| Crystal | Space group | System | Method | Remark | Result |
|---|---|---|---|---|---|
| Ni2ZnGa | Fm-3m, cubic | - | ML-r2SCAN | - | electrical resistivity at 300 K 8.7 μΩ·cm |
| SrMg3MnGa4O12 | Pnma, orthorhombic | - | ML-r2SCAN | - | G 84 GPa |
| Ba3Sc2VC6 | P4/nmm | - | ML-r2SCAN | - | G 33.0 GPa |
| InTaO4 | Pnc2, orthorhombic | - | ML-r2SCAN | without LO-TO splitting | top zone-centre optical mode 833 cm⁻¹ |
| junction between BiGaO3 and LaGaO3 (substrate: SrTiO3(001)) | - | - | an ML model of a dielectric-dependent hybrid+SOC | this method failed a lab check | conduction band lineup (second layer measured from the first layer) 1.52 eV |
| amorphous SiO2/HfO2 gate stack with 75% Tc–25% Ba oxide dipole layer | - | - | ML-r2SCAN | a learned potential made the glass; this method failed a lab check; the HfO2 is largely crystalline | Vth change -0.649 V |
| ZrPd7Al2 | I4/mmm, tetragonal | (100) slab | ML-PBEsol | - | WF 4.65 eV |
| junction between K0.5Ag0.5NbO3 and BaSn0.5Ge0.5O3 (substrate: LaScO3(001)) | - | - | an ML model of a dielectric-dependent hybrid+SOC | this method failed a lab check | conduction band lineup (second layer measured from the first layer) -1.10 eV |
| MgAu2Bi | P4/mmm, tetragonal | - | ML-r2SCAN | - | Drude plasma frequency 7.29 eV |
| Mg2AgAu5 | Pbam, orthorhombic | - | ML-r2SCAN | - | G 30.0 GPa |
| RbLiTe2 | P4/mbm | (201) surface | ML-r²SCAN+rVV10 | - | surface energy per unit area 0.35 J m⁻² |
| R-3m PdCoO2(01-12) on I4/mmm Pr2O2Te(103) | - | - | ML-r²SCAN+rVV10 with HSE06 band edges | this method failed a lab check; 4f levels left out | Ec − EF at the interface 1.69 eV |
| Nb2FeAs3 | P63/mmc, hexagonal | (10-10) slab | ML-r2SCAN | - | surface energy per unit area 1.43 J m⁻² |
| AlP/Al0.8125Ga0.1875P on AlAs0.9375P0.0625(001) | - | - | ML-HSE06+SOC | this method failed a lab check | valence band lineup (first layer measured from the second layer) -0.12 eV |
| ScZnInSn | Pmmm, orthorhombic | (110) slab | ML-r2SCAN | - | surface energy per unit area 0.77 J m⁻² |
| SiO2 | Cm, monoclinic | gallium incorporated on the silicon sublattice | an ML model of the study of a defect (r²SCAN, against HSE06's band edges, with one trapped carrier's self-interaction removed) | further charges may be stable | defect formation energy at mid-gap under the most favorable growth conditions 0.86 eV |